## monoclinic Cd<sub>2</sub>MgBa<sub>4</sub>Si<sub>5</sub>P<sub>6</sub> in Cc
ML-SCAN results
estimated band gap: 0.86 eV

## tetragonal H<sub>8</sub>C<sub>12</sub>SeS<sub>7</sub> in I4<sub>1</sub>22
ML-r2SCAN+rVV10 results
estimated band gap: 1.75 eV

## trigonal Mg<sub>4</sub>Fe<sub>3</sub>Si<sub>5</sub>Sb<sub>3</sub>Ru<sub>3</sub>Pt<sub>2</sub> in P3
ML-DFT (r2SCAN) results
estimated band gap: 0.00 eV

## tetragonal Zn<sub>2</sub>YBa<sub>2</sub> in P4/mbm
ML-DFT (r2SCAN) results
estimated band gap: 0.00 eV

## TaI4Cl in P-1
ML-DFT (r2SCAN) results
estimated band gap: 1.37 eV

## rhombohedral AgCuBaS<sub>2</sub> in R-3
ML-DFT (r2SCAN) results
estimated band gap: 1.54 eV

## monoclinic VTiCaO<sub>5</sub> in C2/c
ML-r2SCAN+U results
estimated band gap: 0.46 eV

## orthorhombic La<sub>6</sub>Ge<sub>3</sub>As<sub>2</sub>Pd<sub>4</sub> in Immm
ML-DFT (r2SCAN) results
estimated band gap: 0.00 eV

## rhombohedral MgSiCl<sub>6</sub> in R-3
ML-r2SCAN+U+rVV10 results
estimated band gap: 4.46 eV

## triclinic Ba<sub>4</sub>Si<sub>4</sub>PdC<sub>4</sub> in P-1
ML-DFT (r2SCAN) results
estimated band gap: 0.00 eV

## monoclinic Ti<sub>5</sub>RbTe<sub>8</sub> in C2/m
ML-vdW-DF-cx results
estimated band gap: 0.00 eV

## Hf10TiSnSb2C6 in P1
ML-DFT (r2SCAN) results
estimated band gap: 0.00 eV

## triclinic C<sub>32</sub>H<sub>32</sub>CuN<sub>2</sub>O<sub>10</sub> in P-1
ML-r2SCAN+rVV10 results
estimated band gap: 1.73 eV

## tetragonal In<sub>2</sub>AgIrBa in P4/mmm
ML-DFT (r2SCAN) results
estimated band gap: 0.00 eV

## Sr3Ca2 in R-3
ML-r2SCAN+rVV10 results
estimated band gap: 0.00 eV

## triclinic V<sub>2</sub>RhO<sub>5</sub> in P1
ML-r2SCAN+U results
estimated band gap: 0.22 eV